{"compound": "R-3m YOF(0001) on R-3m Bi2Te2Se(0001), fit 2", "method": "ML-r²SCAN+rVV10", "remark": "this method failed a lab check", "work of separation (WoS) [J/m2]": 0.23}
{"compound": "orthorhombic antiperovskite Sr3SiO(010) covered by cubic barium selenide (100)", "method": "ML-r²SCAN+rVV10", "remark": "this method failed a lab check", "work of separation (WoS) [J/m2]": 0.67}
{"compound": "hexagonal Pt2Ge(10-11) covered by chalcopyrite magnesium germanium arsenide (110), fit 2", "method": "ML-r²SCAN+rVV10", "remark": "this method failed a lab check", "work of separation (WoS) [J/m2]": 1.99}
{"compound": "cubic indium arsenide (100) covered by cubic lutetium oxide (110), fit 3", "method": "ML-r²SCAN+rVV10", "remark": "this method failed a lab check", "work of separation (WoS) [J/m2]": 0.88}
{"compound": "cubic germanium(110) covered by half-Heusler TaRuSb(100), fit 4", "method": "ML-r²SCAN+rVV10", "remark": "this method failed a lab check", "work of separation (WoS) [J/m2]": 2.31}
{"compound": "hexagonal ruthenium(0001) covered by hexagonal Nb3Te4(10-10)", "method": "ML-r²SCAN+rVV10", "remark": "this method failed a lab check", "work of separation (WoS) [J/m2]": 2.29}
{"compound": "rhombohedral Bi2Te2Se(0001) covered by rhombohedral thallium antimony telluride (01-12)", "method": "ML-r²SCAN+rVV10", "remark": "this method failed a lab check", "work of separation (WoS) [J/m2]": 0.31}
{"compound": "hexagonal molybdenum diselenide (0001) covered by B2 TiTc(100)", "method": "ML-r²SCAN+rVV10", "remark": "this method failed a lab check", "work of separation (WoS) [J/m2]": 1.81}